Note: every value here is a machine-learned estimate of the named method's result; none was calculated or measured. Some random noise has been added.

For interstitial O at the interface that Si(111) forms with Ti5Sn3 (remark: an idealized interface), the interface segregation energy expected from ML-r2SCAN is -1.1 eV.
The segregation energy that ML-r2SCAN assigns to a substitutional Te atom sitting between the amorphous Dy0.6Hf0.4O1.7 film and the SiGe3(001) surface (remark: an idealized interface; a learned potential made the glass) is -2.0 eV.
For the vanadium interstitial at the plane of contact between CuGa2 and Ge(110) (remark: an idealized interface), ML-r2SCAN gives the dopant segregation energy (best interface site relative to the semiconductor interior, negative if the interface is preferred) as -2.66 eV.
Our ML-r2SCAN estimate of the dopant segregation energy (positive if the dopant prefers the semiconductor interior to every interface site) for the amorphous Ta0.6Si0.4O2.3/Si(001) interface with an interstitial Na atom (remark: an idealized interface; a learned potential made the glass) is -3.17 eV.
Result for interstitial Hf where Li (bcc) meets SiGe(001) (remark: an idealized interface), ML-r2SCAN level, interfacial segregation energy (energy at the preferred interface site, taking the semiconductor interior as zero): about -2.44 eV.
Our ML-r2SCAN estimate of the dopant segregation energy (best interface site relative to the semiconductor interior, negative if the interface is preferred) for the S_Si substitutional defect at the interface that Si(001) forms with amorphous Zr0.9Al0.1O1.95 (remark: an idealized interface; a learned potential made the glass) is -1.3 eV.
For the interfacial dopant segregation energy of an interface between Pt2Si and Si(111) containing a single Be atom replacing Si (remark: an idealized interface), ML-r2SCAN yields -0.3 eV.
With exchange and correlation described by ML-r2SCAN, the segregation energy (best interface site versus semiconductor bulk, negative values favour pile-up) for Sn substituting for Si where YGa6 meets Si(111) (remark: an idealized interface) is -0.2 eV.
The table lists the ML-r2SCAN segregation energy per dopant atom for the Be_Si substitutional defect at the interface of SiGe(001) with an overlayer of RhSi (FeSi type) (remark: an idealized interface) as -1.7 eV.
If ML-r2SCAN is used for a single Cr interstitial at the Ta/SiGe(110) interface (remark: an idealized interface), the resulting segregation energy (energy change on moving the dopant from inside the semiconductor to its most stable interface site) is -3.0 eV.
Next is the Mo_i defect at the SiGe(001) face beneath a layer of RhSi (FeSi type) (remark: an idealized interface), where ML-r2SCAN puts the dopant segregation energy (best interface site relative to the semiconductor interior, negative if the interface is preferred) at about -2.02 eV.
The ML-r2SCAN functional places the segregation energy (final minus initial energy as the dopant leaves the semiconductor interior for the best interface site) for Se occupying one Ge site at the junction of Pd and Ge(001) (remark: an idealized interface) at -2.3 eV.
The ML-r2SCAN bulk-to-interface transfer energy (dopant energy at the best interface site minus that in the semiconductor) for a single Sn atom replacing Si at the SiGe(001) face beneath a layer of Ag (remark: an idealized interface) is about -0.14 eV.
System: the HfZn2/Si(110) interface with a substitutional Sn atom (remark: an idealized interface); functional: ML-r2SCAN; interfacial segregation energy (energy at the preferred interface site, taking the semiconductor interior as zero): -0.4 eV.
Our ML-r2SCAN estimate of the bulk-to-interface segregation energy for a substitutional Te atom at the junction of Ir2Si (Co2Si type) and Si(111) (remark: an idealized interface) is -1.5 eV.
ML-r2SCAN interfacial segregation energy for one Ti atom in an interstitial position at the buried interface of TaPd3-covered Ge(001) (remark: an idealized interface): about -2.27 eV.
Entry for one C atom in an interstitial position at the interface that Ge(110) forms with Zr5Si3 (remark: an idealized interface): ML-r2SCAN segregation energy (dopant energy at the best interface site minus that inside the semiconductor) = about -3.10 eV.
